{"formula": "C28H46Cd", "sg": "P-1", "xc": "ML-r2SCAN+rVV10", "enthalpy of formation [eV per atom]": -0.10}
{"formula": "Li2O", "sg": "Fm-3m", "xc": "ML-r²SCAN", "ε∞ (r2SCAN)": 2.70}